At the ML-HSE06 with spin-orbit coupling where it matters, over all directions level, Li2BiS3 in P-1 shows a m_e* of 0.54 m₀.

At the ML-r2SCAN+rVV10 level, PbRuCl6 in C2/m shows a m_e* of 11.1 m₀.

At the ML-r2SCAN meta-GGA level, SiAs(PO4)3 in R3c shows a m_e* of 0.68 m₀.

At the ML-r2SCAN+rVV10 level, Sb2AsXe2F14 in P-1 shows a m_e* of 5.8 m₀.

At the ML-r2SCAN+rVV10 level, Be2Al4Hg4GeS14 in P-1 shows a m_e* of 0.33 m₀.

At the ML-r2SCAN+rVV10 level, RbCNH5 in Pbca shows a m_e* of 0.66 m₀.

According to ML-r2SCAN meta-GGA, Cu2Zr(HfO3)2·2H2O in P21/c has a m_e* of 1.50 m₀.

At the ML-r2SCAN+rVV10 level, NaSc5O8 in I-4 shows a m_e* of 2.16 m₀.

According to ML-r2SCAN+rVV10, C8H14F2O5 in P-1 has a m_e* of 5.2 m₀.

At the ML-r2SCAN+rVV10 level, KBiIn2Cl6 in P-1 shows a m_e* of 0.94 m₀.

At the ML-r2SCAN+rVV10 level, Al2SeSBr2 in Cm shows a m_e* of 0.44 m₀.

According to ML-r2SCAN meta-GGA, Ba3GaPtRuO9 in P1 has a m_e* of 8.5 m₀.